{"compound": "NaCu3MoO4F6", "space_group": "P21/c", "method": "ML-r²SCAN", "static relative permittivity": 11.7}
{"compound": "CuGeIrS4", "space_group": "Imma", "method": "ML-r²SCAN", "static relative permittivity": 14.2}